Properties predicted by machine learning for materials that may not exist (not calculations):

Calculations on the La-Ag-Sn-Ga compound LaAgSnGa₂ in Cm with ML-DFT-r2SCAN yield a bulk modulus of 71 GPa.
Calculations on the NiTe₂–ML MoS₂ interface with ML-r2SCAN+rVV10 yield a work of separation without relaxation of 0.30 J/m2.
With ML-r2SCAN+U, we obtain for Ba₂Sr₂Fe₄SiGeO₁₄ in P-42m a predicted Eg of 2.78 eV.
With ML-DFT-HSE06, we obtain for a missing O atom (v_O) in LuYO₂(O₂) in P2₁/m (remark: further charges may be stable) a (0/1-) acceptor level above the valence band of 2.80 eV.
With ML-DFT-r2SCAN, we obtain for NaZn₂BiTe₄ (sodium zinc bismuth telluride) in R-3m a high-frequency dielectric constant ε∞ of 10.5.
With ML-DFT-HSE06, we obtain for a (1 1 2)-oriented ordered Mg₀.₅Zn₀.₅S surface in P-4m2 (from the bulk band edges) an IP of 6.98 eV.
With an ML model of a dielectric-dependent hybrid with spin–orbit coupling, we obtain for AgNbO3/AgTaO3 on SrTiO3(001) (remark: this method failed a lab check) a valence-band edge of the first layer above that of the second layer of 0.30 eV.
Calculations on Y₂W₂ClO₈F in C2/m with ML-DFT-r2SCAN yield an orientation-averaged linear expansion coefficient α(300 K) of 5.8 10⁻⁶/K.
With ML-r2SCAN+rVV10, we obtain for Ti₃B₄(001) deposited on tetragonal BaTiO₃(110) (remark: this method failed a lab check) a work per unit area to separate the interface into two free surfaces of 1.94 J/m2.
Calculations on the (112) surface of Bi2O2Se in I4/mmm with ML-DFT-r2SCAN yield an IP of 4.94 eV.
Calculations on Mg₂CrO₂(BO₃) in Pbam with ML-r2SCAN+U yield an enthalpy of formation of -2.84 eV per atom.
With ML-r2SCAN with HSE06 band edges, we obtain for a missing Lu atom (v_Lu) in GaLu₃O₆ (gallium lutetium oxide) in P-1 (in the growth limit that most favours this defect) (remark: further charges may be stable) a formation energy for EF in the middle of the band gap of 2.56 eV.
Calculations on the Zr₃N₄(100)/AlGaN₂(010) [wurtzite (10-10)] heterointerface with ML-r2SCAN+rVV10 with HSE06 band edges yield a valence-band edge of the film above that of the substrate of 0.89 eV.
With ML-DFT-r2SCAN, we obtain for the Ti-In-Al compound Ti₂In₂Al in P4/m a plasma frequency of 2.68 eV.
Calculations on arsenic in aluminum at 800 K with ML-DFT-r2SCAN yield a free energy of solute segregation to grain boundaries of -0.46 eV.
With ML-DFT-r2SCAN, we obtain for La₅YSiNi₂Ge₅ in P3m1 a plasma frequency of 1.88 eV.